Approximate values: calculated results with some random noise added.

Result for C on O's site next to P on Si's site in alpha-quartz SiO2 (P3221), approximate HSE06 level, binding energy (positive if they attract) (between neutral defects): about 4.02 eV.
Approximate HSE06 binding energy (positive if they attract) (between neutral defects) for the O–Au complex (Oᵢ–Au_Si) in silicon-I: 0.89 eV.
We report the approximate HSE06 binding energy (positive if they attract) (between neutral defects) for the Sn–C complex (SnSi–CSi) in diamond cubic silicon as about 0.5 eV.
We report the approximate HSE06 binding energy (positive if they attract) (between neutral defects) for the W–Sn complex (WIn–SnIn) in bixbyite indium oxide as about -0.48 eV.
For the In–Ga complex (InGe–GaGe) in diamond-cubic germanium, the binding energy (positive if they attract) (between neutral defects) at the approximate HSE06 level of theory is about 0.29 eV.
In the approximate HSE06 description of the Zn–S complex (ZnGa–SP) in zinc-blende gallium phosphide, the binding energy (positive if they attract) (between neutral defects) is about 2.74 eV.
Here the binding energy (positive if they attract) (between neutral defects) for the Si–B complex (SiGa–BGa) in hexagonal gallium nitride is given by approximate HSE06 as -0.40 eV.
Note on the Si–Hf complex (SiGa–HfGa) in β-gallium oxide (C2/m): binding energy (positive if they attract) (between neutral defects) with approximate HSE06 is about -0.47 eV.
Applied to a vacancy of S next to a vacancy of Zn in zinc-blende ZnS (F-43m), approximate HSE06 gives the binding energy (positive if they attract) (between neutral defects) as 4.1 eV.
Q: What is the approximate HSE06 binding energy (positive if they attract) (between neutral defects) for the H–Sn complex (Hᵢ–Sn_C) in diamond (carbon)? A: about -0.51 eV.
